A fitted model's guesses for known or invented materials

Calculations on ScNOF₄ (No. 2) with ML-hybrid DFT (HSE06) yield an estimated energy gap of 4.88 eV.
With ML-r2SCAN+rVV10, we obtain for a-In₂O₃-SnO₂-GeO₂ (molar ratio 39.9:53.1:7) (remark: a learned potential made the glass) an E of 114 GPa.
Calculations on Sr0.5Pb0.5TiO3/LaAlO3 on LaScO3(001) with an ML model of a dielectric-dependent hybrid with spin–orbit coupling (remark: this method failed a lab check) yield an E_v(Sr₀.₅Pb₀.₅TiO₃) - E_v(LaAlO₃) of 0.83 eV.
Calculations on La2CuS4 (P21/c) with ML-r2SCAN+D4 yield a formation energy from the elements of -1.88 eV/atom.
Calculations on SrGe(PO₄)₂ (No. 15) with ML-DFT (r2SCAN) yield an orientation-averaged linear expansion coefficient α(300 K) of 9.5 10⁻⁶/K.
With ML-r2SCAN+rVV10, we obtain for the Zr(101̄0)/ML MoSSe (Se side down) junction an ideal work of separation (unrelaxed) of 2.02 J m-2.
With ML-r2SCAN with HSE06 band edges, we obtain for a Mn substitutional on Hg in HgGa₄P₄Se (No. 160) (remark: further charges may be stable) a (0/-1) defect level above the top of the valence band of 1.50 eV.
Calculations on interstitial Rh diffusion in Sc-Rh-Zn compound Sc₃Rh₂Zn (No. 123) (path: the easiest) with ML-r2SCAN on a learned potential's paths yield an E_m of 0.68 eV.
Calculations on amorphous Si47Zr27Al26 oxide with ML-DFT (r2SCAN) (remark: a learned potential made the glass) yield a static relative permittivity ε_r of 8.2.
With ML-DFT (r2SCAN), we obtain for copper manganese sulfide (Cu₂MnS₃) (No. 31) a formation energy from the elements of -0.54 eV/atom.
With ML-DFT (r2SCAN), we obtain for calcium hydride (CaH₂) (No. 62) a conduction-band effective mass of 0.73 m0.
With ML-DFT (r2SCAN), we obtain for the Mn-Rh-Zn compound MnRhZn₆ (No. 187) an orientation-averaged linear expansion coefficient α(300 K) of 17.9 10⁻⁶/K.